Machine-learning estimates, not calculations

Pa-3 PdSb2(100) on P4/mmm TiAl(001) by estimated r2SCAN+rVV10 -> W_sep 3.09 J/m²
film of Fe(110) on Si-terminated CoSi(111) by estimated r2SCAN+rVV10 (remark: this method has passed no lab check, and failed one on pairs that react) -> W_sep 3.66 J/m²
P63/mmc MoSe2(0001) on Pnma SrZnO2(100) by estimated r2SCAN+rVV10 -> W_sep 0.37 J/m²
rhombohedral NaInS2(10-11) deposited on rhombohedral YOF(01-12) by estimated r2SCAN+rVV10 -> W_sep 0.59 J/m²
δ-Ni2Si(100) deposited on orthorhombic Co2Si(001) by estimated r2SCAN+rVV10 -> W_sep 4.4 J/m²
trigonal Ti3O(0001) deposited on orthorhombic Bi2TeO6(110) by estimated r2SCAN+rVV10 (remark: this method failed a lab check: work of separation) -> W_sep 7.31 J/m²
cubic ScAl3(111) deposited on A-type Nd2O3(0001) by estimated r2SCAN+rVV10 (remark: this method failed a lab check: work of separation) -> W_sep 1.18 J/m²
α-Po(100) deposited on rhombohedral ZnSnF6(01-12) by estimated r2SCAN+rVV10 (remark: this method failed a lab check: work of separation) -> W_sep 0.35 J/m²
cubic DyH2(111) deposited on cubic Ta3Al2C(110) by estimated r2SCAN+rVV10 -> W_sep 2.29 J/m²
Pt3Sn(111) on Al2O3(01−12) (corundum structure) by estimated r2SCAN+rVV10 (remark: this method failed a lab check: a work of adhesion's change between two substrates) -> W_sep 1.14 J/m²
body-centered tetragonal In(001) deposited on MAX-phase Zr2InN(0001) by estimated r2SCAN+rVV10 -> W_sep 2.88 J/m²
hexagonal AuSn(10-10) deposited on tetragonal Ba2ZrO4(001) by estimated r2SCAN+rVV10 (remark: this method failed a lab check: work of separation) -> W_sep 0.97 J/m²
β-Ta2N(10-10) deposited on trigonal SiO2(10-10) by estimated r2SCAN+rVV10 (remark: this method failed a lab check: work of separation) -> W_sep 3.76 J/m²
rhombohedral As(0001) deposited on marcasite-type CuSe2(010) by estimated r2SCAN+rVV10 -> W_sep 0.34 J/m²
cubic CoSi2(110) deposited on CsCl-type TmTl(110) by estimated r2SCAN+rVV10 -> W_sep 3.01 J/m²
cubic MgAu(110) deposited on cubic Ca3SnO(100) by estimated r2SCAN+rVV10 (remark: this method failed a lab check: work of separation) -> W_sep 1.07 J/m²
cubic KTaO3(110) deposited on rhombohedral NaLuS2(10-14) by estimated r2SCAN+rVV10 -> W_sep 0.82 J/m²
P6222 NbGe2(10-10) on Pm-3n Mo3Ga(100) by estimated r2SCAN+rVV10 -> W_sep 4.4 J/m²
hexagonal Zn(0001) deposited on tetragonal MgF2(101) by estimated r2SCAN+rVV10 (remark: this method failed a lab check: work of separation) -> W_sep 0.33 J/m²
fcc Ni(111) deposited on rhombohedral NaHF2(01-12) by estimated r2SCAN+rVV10 (remark: this method failed a lab check: work of separation) -> W_sep 0.39 J/m²
hcp Os(0001) deposited on orthorhombic AuSn4(110) by estimated r2SCAN+rVV10 -> W_sep 2.53 J/m²
CsCl-type SmRh(110) deposited on orthorhombic KAuO2(010) by estimated r2SCAN+rVV10 (remark: this method failed a lab check: work of separation) -> W_sep 0.86 J/m²
tetragonal ThOS(001) deposited on orthorhombic Bi2TeO5(100) by estimated r2SCAN+rVV10 -> W_sep 0.56 J/m²
cubic MgPd(110) deposited on B2 HoMg(110) by estimated r2SCAN+rVV10 -> W_sep 2.3 J/m²